Estimated by a model fitted to DFT

P-43m Cu3TaSe4(100) on F-43m GaP(100) by ML-r2SCAN+rVV10 -> work of separation (WoS) 1.1 J/m^2
molybdenum disilicide (001)/Nb6C5(021) interface by ML-r2SCAN+rVV10 -> work of separation (WoS) 3 J/m^2
nickel(111)/NdMg2(100) interface by ML-r2SCAN+rVV10 -> work of separation (WoS) 3.1 J/m^2
P-421c Pd4Se(001) on Pnma Pd3B(001) by ML-r2SCAN+rVV10 -> work of separation (WoS) 3.3 J/m^2
cerium(001) deposited on Ti-terminated pentatitanium trisilicide (0001) by ML-r2SCAN+rVV10 (remark: this method has passed no lab check, and failed one on pairs that react) -> interfacial cleavage energy 2.7 J/m^2
platinum(110)/nickel(II) sulfide (11-20) interface by ML-r2SCAN+rVV10 -> work of separation (WoS) 2.4 J/m^2
zirconium nitride (100)/Ti3AlC(110) interface by ML-r2SCAN+rVV10 -> work of separation (WoS) 3.4 J/m^2
PtSn(10-10)/dihafnium sulfide (10-12) interface by ML-r2SCAN+rVV10 -> work of separation (WoS) 2.8 J/m^2
Ta2Se(001)/indium(001) interface by ML-r2SCAN+rVV10 -> work of separation (WoS) 0.6 J/m^2
C2/m Ni3Sn4(001) on P63/mcm Mn5Ge3(10-10) by ML-r2SCAN+rVV10 -> work of separation (WoS) 2 J/m^2
molybdenum(100)/gold(100) interface by ML-r2SCAN+rVV10 -> work of separation (WoS) 3.7 J/m^2
tetragonal germanium dioxide (100)/strontium stannate (010) interface by ML-r2SCAN+rVV10 -> work of separation (WoS) 1.1 J/m^2
zirconium monogermanide (010)/boron carbide (010) interface by ML-r2SCAN+rVV10 (remark: this method failed a lab check: work of separation) -> work of separation (WoS) 3.3 J/m^2
Nb3Si2(110)/PrPt2(111) interface by ML-r2SCAN+rVV10 -> work of separation (WoS) 3.8 J/m^2
lanthanum tristannide (110)/CaAg(010) interface by ML-r2SCAN+rVV10 -> work of separation (WoS) 1.7 J/m^2
platinum diselenide (0001)/Nb3B4(001) interface by ML-r2SCAN+rVV10 -> work of separation (WoS) 2.1 J/m^2
Y2BiO2(101)/thorium dioxide (111) interface by ML-r2SCAN+rVV10 (remark: this method failed a lab check: work of separation) -> work of separation (WoS) 1.2 J/m^2
InSbS3(001)/dicalcium germanide (001) interface by ML-r2SCAN+rVV10 -> work of separation (WoS) 1.6 J/m^2
P42/mnm TiO2(110) on Cmc21 Rb2S3(110) by ML-r2SCAN+rVV10 -> work of separation (WoS) 0.4 J/m^2
Fm-3m PaN(100) on Fm-3m Pt(111) by ML-r2SCAN+rVV10 -> work of separation (WoS) 4.8 J/m^2
YCuS2(001)/cadmium chloride (0001) interface by ML-r2SCAN+rVV10 -> work of separation (WoS) 0.2 J/m^2
trichromium silicide (100)/ruthenium dioxide (110) interface by ML-r2SCAN+rVV10 -> work of separation (WoS) 4.3 J/m^2
calcium(110)/monoclinic gallium oxide (100) interface by ML-r2SCAN+rVV10 (remark: this method failed a lab check: work of separation) -> work of separation (WoS) 1.3 J/m^2
R-3c LaAlO3(01-12) on I-42m Cu2CdSnS4(001) by ML-r2SCAN+rVV10 -> work of separation (WoS) 1.1 J/m^2
hafnium triselenide (001)/sodium magnesium fluoride (010) interface by ML-r2SCAN+rVV10 -> work of separation (WoS) 0.3 J/m^2
Pm-3m TbHg(111) on I-42d CuInTe2(001) by ML-r2SCAN+rVV10 (remark: this method failed a lab check: work of separation) -> work of separation (WoS) 2.3 J/m^2
niobium diselenide (0001)/zinc diselenide (110) interface by ML-r2SCAN+rVV10 (remark: this method failed a lab check: work of separation) -> work of separation (WoS) 0.3 J/m^2
R-3m PtCoO2(01-12) on Cmcm Pd3S(111) by ML-r2SCAN+rVV10 -> work of separation (WoS) 2 J/m^2
Ni3Sn4(100)/barium stannate (100) interface by ML-r2SCAN+rVV10 (remark: this method failed a lab check: work of separation) -> work of separation (WoS) 1.7 J/m^2
Pm-3m Ni3Si(110) on I4/m Nb5Se4(100) by ML-r2SCAN+rVV10 -> work of separation (WoS) 2.3 J/m^2
zirconium tritelluride (001)/Bi2Al4O9(010) interface by ML-r2SCAN+rVV10 (remark: this method failed a lab check: work of separation) -> work of separation (WoS) 0.2 J/m^2
cerium(111) deposited on barium oxide (001) by ML-r2SCAN+rVV10 (remark: this method failed a lab check: a work of adhesion's change between two substrates) -> interfacial cleavage energy 1.3 J/m^2